# Estimates from a network trained on simulations for known or invented materials (not first-principles results)

Q: What does ML-r2SCAN+rVV10 with HSE06 band edges give for TiN(001) on ZrSiO4(101) (zircon structure)?
A: The electron barrier is 2.11 eV.

Task: estimate the ML-r2SCAN+rVV10 with HSE06 band edges result for the InTaO4(010)/Ag(001) interface.
Answer: electron barrier 2.09 eV

Q: What does ML-r2SCAN+rVV10 with HSE06 band edges give for the SnO2(110)/Tl(0001) interface?
A: The electron barrier is -0.47 eV.

Task: estimate the ML-r2SCAN+rVV10 with HSE06 band edges result for the CaCO3(10−14)/Au(111) interface.
Answer: electron barrier 4.48 eV

Q: What does ML-r2SCAN+rVV10 with HSE06 band edges give for the YVO4(110)/TiAl(101) interface?
A: The electron barrier is 0.30 eV.

Task: estimate the ML-r2SCAN+rVV10 with HSE06 band edges result for the LiCl(001)/CuAu(101) interface.
Answer: electron barrier 4.33 eV

Q: What does ML-r2SCAN+rVV10 with HSE06 band edges give for Mo(110) on LaInO3(001) (orthorhombic perovskite structure)?
A: The electron barrier is 0.83 eV.

Task: estimate the ML-r2SCAN+rVV10 with HSE06 band edges result for the KBr(001)/Cr(110) interface.
Answer: electron barrier 1.41 eV

Q: What does ML-r2SCAN+rVV10 with HSE06 band edges give for the LaOBr(001)/CuAu(101) interface?
A: The electron barrier is 1.77 eV.

Q: What does ML-r2SCAN+rVV10 with HSE06 band edges give for the MgTiO3(0001)/Pd(111) interface?
A: The electron barrier is 2.81 eV.

Q: What does ML-r2SCAN+rVV10 with HSE06 band edges give for the BaO-terminated BaZrO3(001)/Y(0001) interface?
A: The electron barrier is 0.34 eV.

Task: estimate the ML-r2SCAN+rVV10 with HSE06 band edges result for the rutile-type TiO2(101)/Be(0001) interface.
Answer: electron barrier 0.42 eV

Q: What does ML-r2SCAN+rVV10 with HSE06 band edges give for the Li-terminated LiAlO2(101)/Pb(111) interface?
A: The electron barrier is 2.81 eV.

Task: estimate the ML-r2SCAN+rVV10 with HSE06 band edges result for Sb(0001) on LaGaO3(100) (orthorhombic perovskite structure).
Answer: electron barrier 2.23 eV

Q: What does ML-r2SCAN+rVV10 with HSE06 band edges give for the SnO2(101)/CoAl(110) interface?
A: The electron barrier is -0.23 eV.

Task: estimate the ML-r2SCAN+rVV10 with HSE06 band edges result for the KTaO3(110)/Ag(111) interface.
Answer: electron barrier -0.35 eV

Task: estimate the ML-r2SCAN+rVV10 with HSE06 band edges result for Ni(111) on Mg-ended KMgF3(001) (cubic perovskite structure).
Answer: electron barrier 4.71 eV

Task: estimate the ML-r2SCAN+rVV10 with HSE06 band edges result for CuAu(101) on Sr-ended SrHfO3(101) (orthorhombic perovskite structure).
Answer: electron barrier 2.98 eV

Q: What does ML-r2SCAN+rVV10 with HSE06 band edges give for the rutile-type GeO2(110)/Ag(001) interface?
A: The electron barrier is 0.42 eV.

Task: estimate the ML-r2SCAN+rVV10 with HSE06 band edges result for the diamond-type C(001)/Sn(100) interface.
Answer: electron barrier 4.43 eV

Q: What does ML-r2SCAN+rVV10 with HSE06 band edges give for NiAl(110) on Pb-ended PbTiO3(100) (tetragonal perovskite structure)?
A: The electron barrier is 1.00 eV.

Task: estimate the ML-r2SCAN+rVV10 with HSE06 band edges result for the LiGaO2(010)/TiAl(101) interface.
Answer: electron barrier 0.81 eV

Q: What does ML-r2SCAN+rVV10 with HSE06 band edges give for the HfGeO4(001)/Ir(001) interface?
A: The electron barrier is 2.46 eV.

Q: What does ML-r2SCAN+rVV10 with HSE06 band edges give for Al3Sc(111) on LaPO4(010) (monazite structure)?
A: The electron barrier is 2.86 eV.